Nb$_{3}$N$_{5}$ in #63, neutral N vacancy ($\mathrm{V_{N}}$), N-rich | ML-r²SCAN | formation energy: 1.81 eV
Rh$_{5}$TaMg$_{4}$ in #123, neutral Mg vacancy ($\mathrm{V_{Mg}}$), Mg-rich | ML-r²SCAN | formation energy: 2.69 eV
Zn$_{6}$Ti$_{12}$Te$_{3}$O$_{40}$ in #4 | ML-HSE06 | electronic permittivity: 4.60
ScNbO4 in C2/c | ML-r²SCAN | bulk modulus: 166 GPa